Machine-learning estimates, not calculations

o-HfO2 (Pca21), Fe_i interstitial beside an Ag atom occupying a Hf site by ML-estimated HSE06 -> binding energy for Ag_Hf(-3) + Fe_i(+2) → Ag_Hf–Fe_i(-1) 2.04 eV
4H-SiC, Hf_Si bound to a nearest-neighbour Si vacancy with charge 0 by ML-predicted r2SCAN -> long-range migration barrier 5.14 eV